Estimates for ideal, clean interfaces

MgAg(110) (Pm-3m)/CdS(110) (F-43m) by ML-estimated r2SCAN+rVV10 (remark: this method failed a lab check: work of separation) → interfacial work of separation 1.15 J m⁻²
CoAl(110) (Pm-3m)/NdOBr(001) (P4/nmm) by ML-estimated r2SCAN+rVV10 (remark: this method failed a lab check: work of separation) → interfacial work of separation 0.32 J m⁻²
Pm-3m HoMg(100) on F-43m SiGe(110) by ML-estimated r2SCAN+rVV10 (remark: this method failed a lab check: work of separation) → interfacial work of separation 3 J m⁻²
HfSi2(001) (Cmcm)/Hf2Te(001) (C2/m) by ML-estimated r2SCAN+rVV10 → interfacial work of separation 1.94 J m⁻²